# Values estimated by a neural network for real and hypothetical materials (not first-principles results)

* Cs2AcNp3O12 [C2/m]: ML-DFT-HSE06 predicted bandgap 2.66 eV
* Cs2NaAmBr6 [Fm-3m]: ML-DFT-HSE06 predicted bandgap 2.50 eV
* Li2CuSiTe2S2 [P1]: ML-DFT-HSE06 predicted bandgap 0.00 eV
* Cs3Sm4Sc2Pa2TaO18 [P-1]: ML-DD-r²SCANH with spin-orbit coupling (remark: 4f levels left out) predicted bandgap 6.12 eV
* Li7CuSi3Bi6Se18S [Cc]: ML-DFT-HSE06 predicted bandgap 1.89 eV
* Na3PdSc3O8 [R-3m]: ML-DFT-HSE06 predicted bandgap 3.37 eV
* Rb4Pb2BiAs [Amm2]: ML-DFT-HSE06 predicted bandgap 0.61 eV
* CdBaS2 [Pmn2_1]: ML-DFT-HSE06 predicted bandgap 2.55 eV
* Dy(OH)2Br [P2_1/m]: ML-DFT-HSE06 (remark: 4f levels left out) predicted bandgap 5.26 eV
* Tb10Fe5SeMo4O30 [P-1]: ML-DFT-HSE06 (remark: 4f levels left out) predicted bandgap 1.25 eV
* magnesium selenide (MgSe) [P6_3mc]: ML-DFT-HSE06 predicted bandgap 3.70 eV
* Cs4Sn4Ge3Te15Pt10 [C2/m]: ML-DFT-HSE06 predicted bandgap 0.70 eV
* Rb2VSbH4O8 [I222]: ML-DFT-HSE06 predicted bandgap 5.35 eV
* KRb5Zn2O5 [Cm]: ML-DFT-HSE06 predicted bandgap 2.90 eV
* GdAs2O4 [C2]: ML-DFT-HSE06 predicted bandgap 2.83 eV
* Ta2O3Cl3 [P4/mmm]: ML-DFT-HSE06 predicted bandgap 1.31 eV
* Hf2Fe3PtS8 [P4/mmm]: ML-DFT-HSE06 predicted bandgap 0.04 eV
* KMgHF2 [P2/m]: ML-DFT-HSE06 predicted bandgap 6.42 eV
* Ca2SnGeS4 [Cmmm]: ML-DFT-HSE06 predicted bandgap 0.99 eV
* In5SnSb3Te [P1]: ML-DFT-HSE06 predicted bandgap 0.32 eV
* Sr3MgPtO6 [R-3c]: ML-GW (G0W0 from r²SCAN) predicted bandgap 5.19 eV
* Zn15NiO16 [Cm]: an ML model of an optimally tuned hybrid with spin-orbit coupling predicted bandgap 2.61 eV
* C4H8N3Ge3P [P-4]: ML-DFT-HSE06 predicted bandgap 3.95 eV
* V7Au2Se2 [Imm2]: ML-DFT-HSE06 predicted bandgap 0.00 eV